GaMgPSe in Cm; ML-r2SCAN; longitudinal d_max 2.6 pC/N